Learned estimates of DFT results for materials that may not exist (not first-principles results).

formula & space group & theory & result \\
\hline
Li₈H₆ClO₆F & I222 & ML-DFT-r2SCAN & wavenumber ν̃ of the most intense IR line 954 1/cm \\
Sr₃Y₃Nb₈O₂₄ & P4/mmm & ML-DFT-r2SCAN & reflectance at a wavelength of 450 nm 5.0 % \\